Surrogate-model predictions

compound; theory; work of separation [J/m²]
Fd-3m LaRh2(110) on P63/mcm Hf5Si3(10-10); surrogate r2SCAN+rVV10; 4.96